Compound	Symmetry	Theory	Remark	Predicted band gap [eV]
Y12Co5Ag	#71	ML-r2SCAN meta-GGA	-	0.00
Ce3Ho	#221	ML-r2SCAN meta-GGA	4f levels left out	0.00